{"compound": "ZrVSi on 6H-SiC(000-1)", "method": "ML-r2SCAN with HSE06 band edges", "remark": "this method failed a lab check", "electron injection barrier [eV]": 1.79}
{"compound": "Tm on β-Ga2O3(-201)", "method": "ML-r2SCAN with HSE06 band edges", "remark": "this method failed a lab check; 4f levels left out", "electron injection barrier [eV]": -0.16}
{"compound": "α-FeSi2/4H-SiC (0001) contact", "method": "ML-r2SCAN with HSE06 band edges", "remark": "this method failed a lab check", "electron injection barrier [eV]": 1.12}
{"compound": "Sc5Si3/6H-SiC (000-1) contact", "method": "ML-r2SCAN with HSE06 band edges", "remark": "this method failed a lab check", "electron injection barrier [eV]": 0.94}
{"compound": "Ca3Au/Ge (110) contact", "method": "ML-r2SCAN with HSE06 band edges", "remark": "this method failed a lab check", "electron injection barrier [eV]": 0.57}
{"compound": "LuSi on BAs(001)", "method": "ML-r2SCAN with HSE06 band edges", "remark": "this method failed a lab check", "electron injection barrier [eV]": 1.11}
{"compound": "VH2 on AlGaN2(0001)", "method": "ML-r2SCAN with HSE06 band edges", "remark": "this method failed a lab check", "electron injection barrier [eV]": 1.52}
{"compound": "AuGa2/InP (100) contact", "method": "ML-r2SCAN with HSE06 band edges", "remark": "this method failed a lab check", "electron injection barrier [eV]": 0.46}
{"compound": "RhO2/ZnO (10-10) contact", "method": "ML-r2SCAN with HSE06 band edges", "remark": "this method failed a lab check", "electron injection barrier [eV]": 1.15}
{"compound": "PdCu on Si(001)", "method": "ML-r2SCAN with HSE06 band edges", "remark": "this method failed a lab check", "electron injection barrier [eV]": 0.57}
{"compound": "ZrRu2/InAs (100) contact", "method": "ML-r2SCAN with HSE06 band edges", "remark": "this method failed a lab check", "electron injection barrier [eV]": -0.41}
{"compound": "SrVO3 on InGaP2(001)", "method": "ML-r2SCAN with HSE06 band edges", "remark": "this method failed a lab check", "electron injection barrier [eV]": 0.80}